Estimates from a network trained on simulations for known or invented materials (not first-principles results).

Mg₃AlGa₄ (P1̄, #2) | ML-r2SCAN | formation energy from the elements: -0.07 eV/atom
Ba₆Ra₄Sr₂Ti₁₅Cd₃O₄₅ (Pm, #6) | ML-r2SCAN | direction-averaged phonon thermal conductivity of the isotopically pure crystal at 300 K from the Boltzmann transport equation with r2SCAN: 1.96 W/(m K)
R-3m RbPrSe2(10-14) on Pmc21 AlInN2(100) [wurtzite (11-20)] | ML-r²SCAN+rVV10 with HSE06 band edges (remark: 4f levels left out) | VBO (film relative to the substrate): 0.19 eV
Pd2Si on diamond(001) | ML-r2SCAN | interface energy E_int: 4.61 J m⁻²
ScSbTe (P4/nmm, #129) | ML-PBEsol + SOC | resistivity ρ at 300 K: 28.1 uOhm cm
HfN(100) (Fm3̄m)/SiC(110) (F4̄3m) junction | ML-r²SCAN+rVV10 (remark: this method failed a lab check) | interface separation energy: 3.03 J m⁻²
amorphous Hf-doped Ga₂O₃ (21 cation % Hf) | ML-r²SCAN+rVV10 (remark: a learned potential made the glass) | Young's modulus: 121 GPa
Bi₂SiO₅(100) (Cmc2₁)/La₂O₂Se(0001) (P3̄m1) interface | ML-r²SCAN+rVV10 with HSE06 band edges | VBO (film relative to the substrate): -1.65 eV